Learned estimates of DFT results for known or invented materials (not simulated directly).

[ML-r2SCAN+U] NiTcO₃ (R3c): gap slope with pressure = -4 meV/GPa
[ML-DFT-r2SCAN] RaVGaSiO7 (R-3m): gap slope with pressure = 13 meV/GPa
[ML-DFT-r2SCAN] Al₂SeO₆ (P1): gap slope with pressure = 40 meV/GPa
[ML-DFT-r2SCAN] RbClS₂ (Cmcm): gap slope with pressure = -70 meV/GPa
[ML-DFT-r2SCAN] Ca3MgGe2O8 (P-3m1): gap slope with pressure = 44 meV/GPa
[ML-DFT-r2SCAN] Cs₂CaMgGa₂Si₃ (Pc): gap slope with pressure = 4 meV/GPa
[ML-DFT-r2SCAN] Sm₃BeCrS₇ (P6₃) (remark: 4f levels left out): gap slope with pressure = -45 meV/GPa
[ML-r2SCAN+U] Sr₂CrSbO₆ (P2₁/m): gap slope with pressure = 14 meV/GPa